Surrogate-model predictions

- TaB₂ (101̄2) deposited on GdVO₄ (100): estimated r2SCAN+rVV10 (remark: this method failed a lab check: work of separation) separation work 1.78 J m-2
- LiTl (111) deposited on t-ZrO₂ (101): estimated r2SCAN+rVV10 (remark: this method failed a lab check: work of separation) separation work 0.94 J m-2
- AlB₂ (101̄1) deposited on LaGa₂ (101̄2): estimated r2SCAN+rVV10 separation work 1.84 J m-2
- I41md TaAs(001) on F-43m CdSe(100): estimated r2SCAN+rVV10 (remark: this method failed a lab check: work of separation) separation work 2.27 J m-2
- Ru (0001) deposited on TaSb₂ (201̄): estimated r2SCAN+rVV10 separation work 2.96 J m-2
- P4/nmm LaSF(001) on Fm-3m K2Te(111): estimated r2SCAN+rVV10 separation work 0.21 J m-2
- Mo₂C (010) deposited on TbHg (111): estimated r2SCAN+rVV10 separation work 3.67 J m-2
- cubic CdS (100) deposited on ZnIn₂Se₄ (100): estimated r2SCAN+rVV10 separation work 0.99 J m-2